- Ag4H19C8NO7 (space group P1): ML-r2SCAN+rVV10 formation enthalpy -0.4 eV atom⁻¹